A fitted model's guesses for possibly hypothetical materials (not first-principles results)

When Na2RaGeSe4 in I-4 is calculated with ML-r2SCAN + spin-orbit coupling, the energy separation of the spin-split conduction bands is 0.0 meV.
When Sr6PbO8 in Fm-3m, no. 225 (300 K) is calculated with ML-r2SCAN meta-GGA, the Cv-weighted anharmonic phonon linewidth as % of frequency is 2.86.
We ran ML-r2SCAN meta-GGA on SrNiP2 in Cmcm, no. 63 and found that its unscreened free-carrier plasma energy ħω_p is 4.01 eV.
We ran ML-r2SCAN meta-GGA on V2IrPd2RuRh18 in P3m1, no. 156 and found that its reflectance at the local minimum of the reflection spectrum is 73.4 %.